Estimated by a model fitted to DFT

compound; space group; system; functional; binding energy of the complex ((Si_Hf–Te_O)^{0} from Si_Hf^{0} + Te_O^{0}, isolated defects minus complex) [eV]
monoclinic hafnium dioxide; P2_1/c; Te_O–Si_Hf complex; surrogate hybrid DFT (HSE06); 2.26